Within ML-r2SCAN, V6Te13 (Fmmm) is found to have an estimated band gap of 0.0 eV. PHfAsO6 (P-31c) was studied in ML-r2SCAN+rVV10, where its estimated band gap equals 3.3 eV.